## chalcopyrite MgGeAs₂(001) covered by α-Al(110)
ML-r2SCAN+rVV10 with HSE06 band edges results
remark: this method failed a lab check
electron barrier: 0.93 eV

## mullite-type Bi₂Al₄O₉(100) covered by cubic NbN(100)
ML-r2SCAN+rVV10 with HSE06 band edges results
remark: this method failed a lab check
electron barrier: 1.41 eV

## rock-salt MgO(100) covered by delafossite PtCoO₂(0001)
ML-r2SCAN+rVV10 with HSE06 band edges results
remark: this method failed a lab check
electron barrier: 3.04 eV

## Pm-3m MgPd(110) on Fm-3m HfO2(111), fit 2
ML-r2SCAN+rVV10 with HSE06 band edges results
remark: this method failed a lab check
electron barrier: 1.44 eV

## tetragonal ZnSiAs₂(100) covered by delafossite PtCoO₂(0001)
ML-r2SCAN+rVV10 with HSE06 band edges results
remark: this method failed a lab check
electron barrier: 1.29 eV

## P4/mmm NbIr(100) on I-42d MgGeAs2(001)
ML-r2SCAN+rVV10 with HSE06 band edges results
remark: this method failed a lab check
electron barrier: 0.92 eV

## monoclinic BiVO₄(010) covered by fcc Au(111)
ML-r2SCAN+rVV10 with HSE06 band edges results
remark: this method failed a lab check
electron barrier: 0.51 eV

## hexagonal AlN(0001)A covered by MAX-phase Ti₂AlN(0001), lattice match 2
ML-r2SCAN+rVV10 with HSE06 band edges results
remark: this method failed a lab check
electron barrier: 2.72 eV

## orthorhombic SrZnO₂(001) covered by cubic PtAl(111)
ML-r2SCAN+rVV10 with HSE06 band edges results
remark: this method failed a lab check
electron barrier: 0.76 eV

## I41md NbP(001) on Fd-3m C(111)
ML-r2SCAN+rVV10 with HSE06 band edges results
remark: this method failed a lab check
electron barrier: 4.33 eV

## cubic TlBr(110) covered by orthorhombic Pd₃S(001)
ML-r2SCAN+rVV10 with HSE06 band edges results
remark: this method failed a lab check
electron barrier: 0.45 eV

## tetragonal CuInSe₂(110) covered by tetragonal PdHg(111)
ML-r2SCAN+rVV10 with HSE06 band edges results
remark: this method failed a lab check
electron barrier: 0.05 eV

## monoclinic BiVO₄(110) covered by cubic LaSn₃(110)
ML-r2SCAN+rVV10 with HSE06 band edges results
remark: this method failed a lab check
electron barrier: 0.21 eV

## tetragonal CaO₂(001) covered by NaCl-type NdTe(100), lattice match 2
ML-r2SCAN+rVV10 with HSE06 band edges results
remark: this method failed a lab check; 4f levels left out
electron barrier: 2.23 eV

## monoclinic Ga₂O₃(100) covered by tetragonal ZrSiS(001)
ML-r2SCAN+rVV10 with HSE06 band edges results
remark: this method failed a lab check
electron barrier: 1.14 eV

## tetragonal BaTe₂(112) covered by cubic LaZn(110)
ML-r2SCAN+rVV10 with HSE06 band edges results
remark: this method failed a lab check
electron barrier: 0.32 eV

## P63/mmc AuSn(0001) on P21/c Ba2Bi2O5(100)
ML-r2SCAN+rVV10 with HSE06 band edges results
remark: this method failed a lab check
electron barrier: 0.57 eV

## orthorhombic SrSnO₃(010) covered by tetragonal MoSi₂(101)
ML-r2SCAN+rVV10 with HSE06 band edges results
remark: this method failed a lab check
electron barrier: 0.29 eV

## rhombohedral LaCuO₂(011̄2) covered by β-WP₂(010)
ML-r2SCAN+rVV10 with HSE06 band edges results
remark: this method failed a lab check
electron barrier: 1.94 eV

## Pm-3m Sc3InN(110) on R-3m Bi2Se3(0001)
ML-r2SCAN+rVV10 with HSE06 band edges results
remark: this method failed a lab check
electron barrier: -0.63 eV

## tetragonal Ba₂SnO₄(001) covered by NaCl-type LaBi(100)
ML-r2SCAN+rVV10 with HSE06 band edges results
remark: this method failed a lab check
electron barrier: 0.84 eV

## C2/m Ni3Sn4(100) on Pbam Pb3O4(100)
ML-r2SCAN+rVV10 with HSE06 band edges results
remark: this method failed a lab check
electron barrier: 0.12 eV

## orthorhombic Cs₂S₃(110) covered by TiSi₂(010) (Cmcm)
ML-r2SCAN+rVV10 with HSE06 band edges results
remark: this method failed a lab check
electron barrier: 1.59 eV

## I4/mcm CoSn2(110) on I-43d Bi4Si3O12(110)
ML-r2SCAN+rVV10 with HSE06 band edges results
remark: this method failed a lab check
electron barrier: 2.06 eV

## Pm-3m LaPb3(100) on P3221 SiO2(10-10), fit 2
ML-r2SCAN+rVV10 with HSE06 band edges results
remark: this method failed a lab check
electron barrier: 3.15 eV

## zircon-type NbBO₄(110) covered by cubic TiIr₃(100)
ML-r2SCAN+rVV10 with HSE06 band edges results
remark: this method failed a lab check
electron barrier: 0.64 eV

## rhombohedral KNdTe₂(0001) covered by face-centered cubic Ag(100)
ML-r2SCAN+rVV10 with HSE06 band edges results
remark: this method failed a lab check; 4f levels left out
electron barrier: 1.71 eV

## Pm-3m LaZn(100) on Pnma Ba3GeO(010)
ML-r2SCAN+rVV10 with HSE06 band edges results
remark: this method failed a lab check
electron barrier: 0.49 eV

## cubic MgAl₂O₄(100) covered by face-centered cubic Ag(100)
ML-r2SCAN+rVV10 with HSE06 band edges results
remark: this method failed a lab check
electron barrier: 3.05 eV

## perovskite YScO₃(001) covered by rhombohedral NiS(022̄1)
ML-r2SCAN+rVV10 with HSE06 band edges results
remark: this method failed a lab check
electron barrier: 3.85 eV

## InSe(0001) (P6₃/mmc) covered by orthorhombic RuB₂(110)
ML-r2SCAN+rVV10 with HSE06 band edges results
remark: this method failed a lab check
electron barrier: 0.00 eV

## rhombohedral MgPSe₃(0001) covered by tetragonal V₈N(110)
ML-r2SCAN+rVV10 with HSE06 band edges results
remark: this method failed a lab check
electron barrier: 1.64 eV